Estimates for ideal, clean interfaces

{"formula": "Pm-3m MgAg(100) on C2/c LiTa3O8(110)", "xc": "ML-predicted r²SCAN+rVV10", "remark": "this method failed a lab check: work of separation", "ideal work of separation [J/m²]": 1}
{"formula": "Fe(100) deposited on YMg(111)", "xc": "ML-predicted r²SCAN+rVV10", "ideal work of separation [J/m²]": 2.9}
{"formula": "Ti2Se(100) deposited on Mo(110)", "xc": "ML-predicted r²SCAN+rVV10", "ideal work of separation [J/m²]": 3.9}
{"formula": "P6222 NbSi2(0001) on Pm-3m ZrIr3(111)", "xc": "ML-predicted r²SCAN+rVV10", "ideal work of separation [J/m²]": 5.2}
{"formula": "Pd13Te3(100) deposited on PbS(100)", "xc": "ML-predicted r²SCAN+rVV10", "remark": "this method failed a lab check: work of separation", "ideal work of separation [J/m²]": 1.4}
{"formula": "LaCd(110) deposited on SrRuO3(100)", "xc": "ML-predicted r²SCAN+rVV10", "ideal work of separation [J/m²]": 3.8}
{"formula": "CuAu(101)/Si-terminated RuSi(111)", "xc": "ML-predicted r²SCAN+rVV10", "remark": "this method has passed no lab check, and failed one on pairs that react", "ideal work of separation [J/m²]": 2.7}
{"formula": "AgMg(110) on TaN(10−10) (tungsten carbide structure)", "xc": "ML-predicted r²SCAN+rVV10", "remark": "this method has passed no lab check, and failed one on pairs that react", "ideal work of separation [J/m²]": 1.7}
{"formula": "Cu(001)/V-terminated V3Si(111)", "xc": "ML-predicted r²SCAN+rVV10", "remark": "this method has passed no lab check, and failed one on pairs that react", "ideal work of separation [J/m²]": 3.6}
{"formula": "Li(110)/B-terminated MgB2(0001)", "xc": "ML-predicted r²SCAN+rVV10", "remark": "this method has passed no lab check, and failed one on pairs that react", "ideal work of separation [J/m²]": 4.3}
{"formula": "Fm-3m NdTe(100) on Pm-3m Ca3PN(110)", "xc": "ML-predicted r²SCAN+rVV10", "remark": "this method failed a lab check: work of separation", "ideal work of separation [J/m²]": 0.9}
{"formula": "FeNi3(100) deposited on RbCaF3(100)", "xc": "ML-predicted r²SCAN+rVV10", "remark": "this method failed a lab check: work of separation", "ideal work of separation [J/m²]": 0.6}
{"formula": "I-42m V3S(100) on Pnma GeSe(100)", "xc": "ML-predicted r²SCAN+rVV10", "remark": "this method failed a lab check: work of separation", "ideal work of separation [J/m²]": 1.9}
{"formula": "Pd13Te3(111) deposited on Ti2AlC(0001)", "xc": "ML-predicted r²SCAN+rVV10", "ideal work of separation [J/m²]": 4.3}
{"formula": "Pd4S(110) deposited on YbHg(100)", "xc": "ML-predicted r²SCAN+rVV10", "ideal work of separation [J/m²]": 3.7}
{"formula": "Bi4Se3(0001) deposited on InTe(111)", "xc": "ML-predicted r²SCAN+rVV10", "ideal work of separation [J/m²]": 0.7}
{"formula": "P4/mmm FePt(101) on R-3m Bi2Te3(0001)", "xc": "ML-predicted r²SCAN+rVV10", "remark": "this method failed a lab check: work of separation", "ideal work of separation [J/m²]": 1}
{"formula": "Pm-3m NdZn(100) on Fm-3m NdTe(100)", "xc": "ML-predicted r²SCAN+rVV10", "ideal work of separation [J/m²]": 1.4}
{"formula": "I4/mmm Ba2ZnN2(001) on F-43m InP(100)", "xc": "ML-predicted r²SCAN+rVV10", "ideal work of separation [J/m²]": 1.4}
{"formula": "Fm-3m PbTe(110) on F-43m TiNiSn(110)", "xc": "ML-predicted r²SCAN+rVV10", "ideal work of separation [J/m²]": 1.6}
{"formula": "W2B(001) deposited on ScGe(010)", "xc": "ML-predicted r²SCAN+rVV10", "ideal work of separation [J/m²]": 4.3}
{"formula": "P4/mmm MnIr(110) on P4/mbm V3B2(100)", "xc": "ML-predicted r²SCAN+rVV10", "ideal work of separation [J/m²]": 5.2}
{"formula": "CoSi(110) deposited on RbIO3(11-20)", "xc": "ML-predicted r²SCAN+rVV10", "remark": "this method failed a lab check: work of separation", "ideal work of separation [J/m²]": 2.2}
{"formula": "Ta5Si3(110) deposited on PtCoO2(0001)", "xc": "ML-predicted r²SCAN+rVV10", "ideal work of separation [J/m²]": 6.9}